Neural-network predictions for possibly hypothetical materials (not first-principles results)

[an ML model of the study of a defect (r2SCAN, against HSE06's band edges, with one trapped carrier's self-interaction removed)] Zr3SiO8 [P-43m], Cu interstitial (remark: further charges may be stable): defect's formation energy in mid-gap, under the growth that favours it = 3.4 eV
[ML-r2SCAN+rVV10 with HSE06 band edges] As2Te3 (arsenic telluride) [C2/m], Se on the As site, in the growth that favours it most (remark: further charges may be stable): formation energy with Fermi level in mid gap = 0.8 eV
[ML-r2SCAN+rVV10 with HSE06 band edges] Bi2Se2S [R3m], Pb on Bi's site, in the growth that favours it most (remark: further charges may be stable): formation energy with Fermi level in mid gap = 0.3 eV
[ML-r2SCAN with HSE06 band edges] Ca2BiVO6 [Cmc2_1], H interstitial, in the growth that favours it most (remark: further charges may be stable): formation energy with Fermi level in mid gap = 0.8 eV